Estimates for ideal, clean interfaces

[estimated r2SCAN+rVV10] cubic BaMoO3(100)/cubic PtAl(110) interface: work of separation (WoS) = 2.04 J m⁻²
[estimated r2SCAN+rVV10] L12 VRh3(110)/rhombohedral NaLuS2(10-14) interface (remark: this method failed a lab check: work of separation): work of separation (WoS) = 2.01 J m⁻²
[estimated r2SCAN+rVV10] fcc Ag(100)/rhombohedral CuRhO2(10-14) interface (remark: this method failed a lab check: work of separation): work of separation (WoS) = 1.7 J m⁻²
[estimated r2SCAN+rVV10] P4/nmm PaAs2(001) on P-4m2 InGaAs2(112) [zincblende (110)] (remark: this method failed a lab check: work of separation): work of separation (WoS) = 0.73 J m⁻²
[estimated r2SCAN+rVV10] Pd(111)/B-terminated ScB2(11−21) (aluminium diboride structure) (remark: this method has passed no lab check, and failed one on pairs that react): interfacial cleavage energy = 4.6 J m⁻²
[estimated r2SCAN+rVV10] Pm-3m NbRh3(111) on R-3c Zr3O(0001): work of separation (WoS) = 5.04 J m⁻²
[estimated r2SCAN+rVV10] cubic LaTe(100)/orthorhombic Ag3Sn(001) interface: work of separation (WoS) = 1.23 J m⁻²
[estimated r2SCAN+rVV10] orthorhombic PtGe(101)/tetragonal TlInTe2(110) interface (remark: this method failed a lab check: work of separation): work of separation (WoS) = 1.12 J m⁻²
[estimated r2SCAN+rVV10] fcc Au(111)/orthorhombic Ni2Ge(100) interface: work of separation (WoS) = 2.23 J m⁻²
[estimated r2SCAN+rVV10] Cmcm ScGe(010) on Fd-3m TiW(111) [bcc (111)]: work of separation (WoS) = 3.21 J m⁻²
[estimated r2SCAN+rVV10] orthorhombic ZrGe2(010)/AlB2-type ThNi2(10-11) interface: work of separation (WoS) = 3.02 J m⁻²
[estimated r2SCAN+rVV10] rhombohedral Ti2O3(0001)/hexagonal ZrNi3(10-10) interface: work of separation (WoS) = 2.89 J m⁻²
[estimated r2SCAN+rVV10] cubic Mo3Ga(110)/bcc Na(100) interface: work of separation (WoS) = 1.62 J m⁻²
[estimated r2SCAN+rVV10] monoclinic Pt6Si5(001)/tetragonal Co2B(110) interface: work of separation (WoS) = 4.86 J m⁻²
[estimated r2SCAN+rVV10] R-3m CuCrO2(11-20) on Fm-3m NaBr(100): work of separation (WoS) = 0.47 J m⁻²
[estimated r2SCAN+rVV10] rhombohedral Ti5Al2C3(0001)/hexagonal Hf5Ge3(10-10) interface: work of separation (WoS) = 4.06 J m⁻²
[estimated r2SCAN+rVV10] perovskite YCrO3(001)/tetragonal Si3Ge(110) [diamond structure (100)] interface: work of separation (WoS) = 1.65 J m⁻²
[estimated r2SCAN+rVV10] Au(111)/WC-terminated W2C(110) (ζ-Fe2N structure) (remark: this method has passed no lab check, and failed one on pairs that react): interfacial cleavage energy = 2.79 J m⁻²
[estimated r2SCAN+rVV10] fcc Cu(111)/hexagonal V2AlC(0001) interface: work of separation (WoS) = 4.32 J m⁻²
[estimated r2SCAN+rVV10] tetragonal NbAs(103)/cubic AgBr(110) interface (remark: this method failed a lab check: work of separation): work of separation (WoS) = 0.85 J m⁻²
[estimated r2SCAN+rVV10] Tl(0001)/SrF2(110) (fluorite structure) (remark: this method failed a lab check: a work of adhesion's change between two substrates): interfacial cleavage energy = 0.34 J m⁻²
[estimated r2SCAN+rVV10] body-centered tetragonal In(001)/hexagonal YB2(11-20) interface: work of separation (WoS) = 2.07 J m⁻²
[estimated r2SCAN+rVV10] P4/mbm Mo3B2(110) on Pm-3m Ni3Si(110): work of separation (WoS) = 5.48 J m⁻²
[estimated r2SCAN+rVV10] monoclinic TiO(201)/fcc Ag(110) interface: work of separation (WoS) = 1.84 J m⁻²